- C$_2$H$_6$ClN$_5$O$_4$ (P-1, triclinic), (001)-oriented surface: ML-r2SCAN+rVV10 valence band maximum below the vacuum level 7.0 eV
- Au, single copper impurity atom: ML-r2SCAN meta-GGA heat of solution with respect to the pure elemental solute 0.0 eV
- erbium dihydride in contact with germanium (110): ML-r2SCAN with HSE06 band edges (remark: this method failed a lab check; 4f levels left out) Φ$_{Bn}$ 0.5 eV
- β-Al$_{0.5}$In$_{0.5}$GaO$_3$/β-(Al$_{0.125}$Ga$_{0.875}$)$_2$O$_3$ heterojunction, (001) orientation, at the in-plane lattice constant of β-AlIn$_{0.25}$Ga$_{0.75}$O$_3$: an ML model of a dielectric-dependent hybrid+SOC (remark: this method failed a lab check) ΔE$_v$ (β-Al$_{0.5}$In$_{0.5}$GaO$_3$ relative to β-Al$_{0.25}$Ga$_{1.75}$O$_3$) 0.2 eV